Machine-learning estimates, not calculations

zircon (ZrSiO4), complex of Nb at a site normally held by Zr and interstitial Na at nearest-neighbour separation by surrogate HSE06 => stabilization energy of the pair in Nb_Zr(+1) + Na_i(+1) → Nb_Zr–Na_i(+2) -0.23 eV
zinc-blende AlAs, C on Al's site next to N on As's site by ML-estimated HSE06 (remark: shallow levels aren't counted) => transition level above valence band (0/-1) 1.37 eV
β-Si3N4, nearest-neighbor pair of In in place of one Si atom and Ge in place of one Si atom by estimated HSE06 => binding energy in the neutral charge state -0.02 eV
4H-SiC, Pt on C's site next to S on C's site by estimated HSE06 (remark: shallow levels aren't counted) => ε(+2/+1) referenced to the valence band edge 1.54 eV
InGaZnO4 in P2/m, single Li atom replacing In in the first coordination shell of substitutional Hf on the In site, an ordered alloy by ML-HSE06 => E_B (neutral) 2.88 eV
sphalerite-type CdTe, Br on Te's site next to Cl on Te's site by ML-predicted HSE06 (remark: shallow levels aren't counted) => +2/0 transition level relative to the CBM (downward) 0.1 eV
silicon, complex of yttrium substituting for silicon and a sodium interstitial by ML-predicted HSE06 (remark: shallow levels aren't counted) => transition level for +2/+1 relative to the VBM 0.01 eV
wurtzite GaN in P63mc, F-on-N substitution with the N_Ga substitutional defect as its nearest neighbour by estimated HSE06 => energy gain upon F_N(0) + N_Ga(0) → F_N–N_Ga(0) 3.26 eV
ZnSe in F-43m, P on the Se site paired with a Se vacancy carrying total charge -1, zinc-blende by ML-estimated HSE06 => energy barrier for diffusion (excluding formation) 2.43 eV
anatase TiO2, Y on Ti's site next to interstitial Fe by ML-estimated HSE06 => stabilization energy of the pair in Y_Ti(-1) + Fe_i(+3) → Y_Ti–Fe_i(+2) 0.35 eV
MgO in Fm-3m, single S atom replacing O adjacent to S occupying one O site by surrogate HSE06 => binding energy (positive if they attract) (between neutral defects) 0.07 eV
HfZrO4 in Pc, Ga on Hf's site next to P on O's site, an ordered alloy by ML-estimated HSE06 (remark: shallow levels aren't counted) => transition level above valence band (+2/0) 2.94 eV
HfO2 in Pca21, B on the Hf sublattice as a nearest neighbour of a single Ta atom replacing Hf by ML-estimated HSE06 (remark: shallow levels aren't counted) => transition level for +3/+2 relative to the VBM 0.37 eV
α-Al2O3, S on O's site next to interstitial Co by surrogate HSE06 (remark: shallow levels aren't counted) => +5/+4 level below the conduction band minimum 7.67 eV
quartz-type GeO2, As on Ge's site next to interstitial Cl by ML-estimated HSE06 (remark: shallow levels aren't counted) => transition level below conduction band (+1/0) 2.84 eV
cubic BN, I_N substitutional defect paired with one C atom in place of a host B atom at nearest-neighbour distance by ML-estimated HSE06 (remark: shallow levels aren't counted) => E(+1/-1) − E_VBM 5.26 eV